Calculated results with some random noise added

Within approximate HSE, Sr$_\text{Hf}$-F$_\text{O}$ in monoclinic HfO$_{2}$ (No. 14) is found to have an E$_{b}$ (energy released on pairing) for Fermi level at the conduction band minimum of 0.92 eV.
Sc$_\text{Ga}$-Li$_\text{Ga}$ in gallium nitride (GaN) was studied in approximate HSE, where its E$_{b}$ (energy released on pairing) for Li$_\text{Ga}$ (q = -2) + Sc$_\text{Ga}$ (q = 0) ⇌ (Li$_\text{Ga}$-Sc$_\text{Ga}$) (q = -2) equals -0.16 eV.